Calculated results with some random noise added

Q: What does approximate hybrid DFT (HSE06) give for Nb on Hf's site next to interstitial F in monoclinic HfO2 (P21/c) (remark: Nb_Hf–F_i can rearrange into a lower defect)?
A: The (2-/-) defect level above the top of the valence band is 4.73 eV.

Task: estimate the approximate hybrid DFT (HSE06) result for C on O's site next to Y on Al's site in alpha-Al2O3 (R-3c) (remark: C_O–Y_Al(+6) may not be converged; C_O–Y_Al(+4) may not be converged; the host may rearrange around C_O–Y_Al(+4); the host may rearrange around C_O–Y_Al(+6)).
Answer: (4+/6+) defect level above the top of the valence band 0.45 eV

Q: What does approximate hybrid DFT (HSE06) give for C on O's site next to Ta on Zr's site in monoclinic ZrO2 (P21/c)?
A: The (-/5+) defect level above the top of the valence band is 2.41 eV.

Task: estimate the approximate hybrid DFT (HSE06) result for the Ge_Si-H_i associate in low quartz (silicon(IV) oxide).
Answer: (-/+) defect level above the top of the valence band 4.61 eV

Q: What does approximate hybrid DFT (HSE06) give for the La_Zr-Y_Hf associate in monoclinic hafnium zirconate (HfZrO4) (Pc) (ordered alloy) (remark: the host may rearrange around La_Zr–Y_Hf(+1))?
A: The (0/+) defect level above the top of the valence band is 0.66 eV.

Q: What does approximate hybrid DFT (HSE06) give for Si on Ga's site next to a vacancy of In in InGaZnO4 (P2/m) (an ordered alloy) (remark: Si_Ga–v_In can rearrange into a lower defect)?
A: The (2-/-) defect level above the top of the valence band is 0.91 eV.

Task: estimate the approximate hybrid DFT (HSE06) result for Ge on Y's site in cubic Y2O3 (Ia-3) (remark: some electrons of Ge_Y(-2) may be the host's own).
Answer: (2-/-) defect level above the top of the valence band 4.86 eV

Task: estimate the approximate hybrid DFT (HSE06) result for the Ag_Si-H_i associate in elemental silicon (Si).
Answer: (-/0) defect level above the top of the valence band 0.86 eV

Q: What does approximate hybrid DFT (HSE06) give for Mn on Ga's site next to interstitial Li in wurtzite GaN (P63mc)?
A: The (0/+) defect level above the top of the valence band is 1.66 eV.

Q: What does approximate hybrid DFT (HSE06) give for the As_Ga-Mg_Ga associate in gallium monoarsenide (GaAs)?
A: The (-/0) defect level above the top of the valence band is 1.39 eV.

Task: estimate the approximate hybrid DFT (HSE06) result for the N_C-P_Si associate in zinc blende carborundum.
Answer: (0/2+) defect level above the top of the valence band 1.78 eV

Q: What does approximate hybrid DFT (HSE06) give for the As_C defect in cubic diamond (carbon)?
A: The (0/+) defect level above the top of the valence band is 5.27 eV.

Q: What does approximate hybrid DFT (HSE06) give for the Fe_Ga-Mg_Ga associate in β-gallium sesquioxide?
A: The (-/0) defect level above the top of the valence band is 1.12 eV.

Task: estimate the approximate hybrid DFT (HSE06) result for the N_O-Zr_La associate in hexagonal lanthanum sesquioxide (remark: the host may rearrange around N_O–Zr_La(+5); N_O–Zr_La(+5) may not be converged).
Answer: (3+/5+) defect level above the top of the valence band 1.25 eV

Q: What does approximate hybrid DFT (HSE06) give for the Mg_Si-Si_N associate in β-trisilicon tetranitride (P63/m)?
A: The (+/3+) defect level above the top of the valence band is 2.33 eV.

Q: What does approximate hybrid DFT (HSE06) give for the W_In defect in c-diindium trioxide (remark: at or just beyond a band edge in HSE06)?
A: The (2+/3+) defect level above the top of the valence band is 2.4 eV.